Machine-learning estimates, not calculations

ML-estimated r2SCAN+rVV10 gives Pm-3m SrTl (100) deposited on Pm-3m LuMg (100) a work of separation of 2.26 J/m².
ML-estimated r2SCAN+rVV10 gives Fm-3m TbAs(100) on P63/mmc WSe2(0001) (remark: this method failed a lab check: work of separation) a work of separation of 0.37 J/m².
ML-estimated r2SCAN+rVV10 gives Rh (111) in contact with La2SiO5 (−101) (remark: this method failed a lab check: a work of adhesion's change between two substrates) a work of separation of 1.4 J/m².
ML-estimated r2SCAN+rVV10 predicts that Fm-3m Co2FeSi(100) on I4mm BaSrTi2O6(110) [perovskite (100)] (remark: this method failed a lab check: work of separation) has a work of separation of 3.06 J/m².